Surrogate-model predictions

* AlB2(10-11) [P6/mmm]/GaSb(111)A [F-43m] interface: estimated r2SCAN+rVV10 (remark: this method failed a lab check: work of separation) work of separation W_sep 1.1 J/m^2
* In(101) [I4/mmm]/RbHoS2(10-14) [R-3m] interface: estimated r2SCAN+rVV10 (remark: this method failed a lab check: work of separation) work of separation W_sep 0.6 J/m^2
* Pd2Ge(10-10) [P-62m]/Na(110) [Im-3m] interface: estimated r2SCAN+rVV10 work of separation W_sep 1.7 J/m^2
* LaNi2(110) [Fd-3m]/InGaSb2(112) [P-4m2] [zincblende (110)] interface: estimated r2SCAN+rVV10 (remark: this method failed a lab check: work of separation) work of separation W_sep 2.3 J/m^2
* TaB(111) [Cmcm]/Mg(0001) [P63/mmc] interface: estimated r2SCAN+rVV10 work of separation W_sep 2.4 J/m^2
* Ti3AlN(100) [Pm-3m]/Zr2Ni(211) [I4/mcm] interface: estimated r2SCAN+rVV10 work of separation W_sep 3.4 J/m^2
* interface between Ag(111) and LaAlO3(10−10): estimated r2SCAN+rVV10 (remark: this method failed a lab check: a work of adhesion's change between two substrates) work of separation W_sep 0.7 J/m^2
* PtSn2(111) [Fm-3m]/TiB2(0001) [P6/mmm] interface: estimated r2SCAN+rVV10 work of separation W_sep 3.2 J/m^2
* VIr3(100) [Pm-3m]/YCuS2(100) [Pnma] interface: estimated r2SCAN+rVV10 (remark: this method failed a lab check: work of separation) work of separation W_sep 2.4 J/m^2
* Pd(111) [Fm-3m]/Bi2Te3(0001) [R-3m] interface: estimated r2SCAN+rVV10 (remark: this method failed a lab check: work of separation) work of separation W_sep 1.6 J/m^2
* LuN(100) [Fm-3m]/B6O(01-12) [R-3m] interface: estimated r2SCAN+rVV10 work of separation W_sep 1.9 J/m^2
* interface between Zr(0001) and CeO2(110): estimated r2SCAN+rVV10 (remark: this method failed a lab check: a work of adhesion's change between two substrates) work of separation W_sep 3.6 J/m^2